Estimated by a model fitted to DFT

compound; theory; remark; result
hexagonal Nb5N6(0001)/tetragonal titanium aluminide (001) interface; surrogate r2SCAN+rVV10; -; work per unit area to separate the interface into two free surfaces 2.09 J m-2
hexagonal Nb5N6(0001)/MAX-phase V2GaC(0001) interface; surrogate r2SCAN+rVV10; -; work per unit area to separate the interface into two free surfaces 2.41 J m-2
P63mc AlN(11-20) on Pnma Ca2Sn(001); surrogate r2SCAN+rVV10; -; work per unit area to separate the interface into two free surfaces 1.25 J m-2
orthorhombic titanium monosilicide (001)/orthorhombic strontium hydride (100) interface; surrogate r2SCAN+rVV10; this method failed a lab check: work of separation; work per unit area to separate the interface into two free surfaces 1.46 J m-2
sodium(110) in contact with C-terminated ζ-Fe2N-type ditungsten carbide (110); surrogate r2SCAN+rVV10; this method has passed no lab check, and failed one on pairs that react; reversible work per unit area to separate the interface into two free surfaces 1.46 J m-2
rhombohedral RbTbS2(10-14)/hexagonal lead iodide (0001) interface; surrogate r2SCAN+rVV10; -; work per unit area to separate the interface into two free surfaces 0.24 J m-2
Cmcm CaTi2O4(021) on I4122 CdAs2(110); surrogate r2SCAN+rVV10; this method failed a lab check: work of separation; work per unit area to separate the interface into two free surfaces 1.86 J m-2
C15 YPt2(110)/cubic boron phosphide (110) interface; surrogate r2SCAN+rVV10; this method failed a lab check: work of separation; work per unit area to separate the interface into two free surfaces 2.68 J m-2
hexagonal Mo2GaC(0001)/hexagonal Pt2B(0001) interface; surrogate r2SCAN+rVV10; -; work per unit area to separate the interface into two free surfaces 5.43 J m-2
NaTl-type LiGa(111)/bcc cesium(110) interface; surrogate r2SCAN+rVV10; -; work per unit area to separate the interface into two free surfaces 0.38 J m-2
CuAu(101) in contact with anti-anatase-type dimolybdenum nitride (101); surrogate r2SCAN+rVV10; this method has passed no lab check, and failed one on pairs that react; reversible work per unit area to separate the interface into two free surfaces 2.68 J m-2
P4/mmm TiAl(110) on Fdd2 Sr3P4(110); surrogate r2SCAN+rVV10; this method failed a lab check: work of separation; work per unit area to separate the interface into two free surfaces 1.43 J m-2
P6/mmm LaZn5(0001) on F-43m InSb(111)A; surrogate r2SCAN+rVV10; this method failed a lab check: work of separation; work per unit area to separate the interface into two free surfaces 1.43 J m-2
bcc tungsten(110)/monoclinic V2Se9(110) interface; surrogate r2SCAN+rVV10; this method failed a lab check: work of separation; work per unit area to separate the interface into two free surfaces 2.97 J m-2
P63mc BeO(11-20) on Fm-3m LiF(100); surrogate r2SCAN+rVV10; -; work per unit area to separate the interface into two free surfaces 0.38 J m-2
cubic TaIr3(111)/1T'-MoTe2(001) interface; surrogate r2SCAN+rVV10; -; work per unit area to separate the interface into two free surfaces 1.6 J m-2